Estimated by a model fitted to DFT

According to ML-predicted r2SCAN+rVV10, Cmcm NiB(010) on P6222 TaGe2(0001) has a separation work of 2.8 J/m^2.
According to ML-predicted r2SCAN+rVV10, a film of CrB-type TaB(010) on antiperovskite Na$_3$OCl(110) (remark: this method failed a lab check: work of separation) has a separation work of 0.9 J/m^2.
According to ML-predicted r2SCAN+rVV10, a film of rock-salt NdTe(100) on fcc Au(100) has a separation work of 1.7 J/m^2.
At the ML-predicted r2SCAN+rVV10 level, Cmcm TaB(010) on Fm-3m Ar(111) (remark: this method failed a lab check: work of separation) shows a separation work of 0.3 J/m^2.
According to ML-predicted r2SCAN+rVV10, a film of hexagonal Ti(10-11) on cubic CoGa(110) has a separation work of 4.2 J/m^2.
According to ML-predicted r2SCAN+rVV10, a film of rhombohedral Ni$_3$Se$_2$(10-11) on C15 ScNi$_2$(111) has a separation work of 3 J/m^2.
According to ML-predicted r2SCAN+rVV10, I4/mcm Ta2Si(211) on P63/mmc MoSe2(0001) (remark: this method failed a lab check: work of separation) has a separation work of 0.9 J/m^2.
According to ML-predicted r2SCAN+rVV10, a film of cubic Mo$_3$Ge(111) on zircon-type CaCrO$_4$(100) (remark: this method failed a lab check: work of separation) has a separation work of 2.2 J/m^2.
At the ML-predicted r2SCAN+rVV10 level, a film of fcc Rh(111) on orthorhombic Ca$_3$GeO(121) (remark: this method failed a lab check: work of separation) shows a separation work of 1.9 J/m^2.
According to ML-predicted r2SCAN+rVV10, a film of cubic TmAu(100) on fcc Pt(110) has a separation work of 5.1 J/m^2.
At the ML-predicted r2SCAN+rVV10 level, a film of cubic Mo$_3$Si(111) on fcc Al(100) shows a separation work of 3.6 J/m^2.
At the ML-predicted r2SCAN+rVV10 level, Pm-3m HoTl(100) on P63/mmc Ru(10-10) shows a separation work of 4.1 J/m^2.
At the ML-predicted r2SCAN+rVV10 level, a film of fcc Pt(110) on antifluorite Na$_2$Te(110) (remark: this method failed a lab check: work of separation) shows a separation work of 1.7 J/m^2.
At the ML-predicted r2SCAN+rVV10 level, a film of cubic SrHg(100) on orthorhombic Ta$_3$N$_5$(001) (remark: this method failed a lab check: work of separation) shows a separation work of 1.9 J/m^2.
At the ML-predicted r2SCAN+rVV10 level, a film of bcc K(110) on monoclinic NbSb$_2$(20-1) shows a separation work of 1.1 J/m^2.
According to ML-predicted r2SCAN+rVV10, a film of cubic GaP(110) on tetragonal CuAlS$_2$(110) has a separation work of 1.7 J/m^2.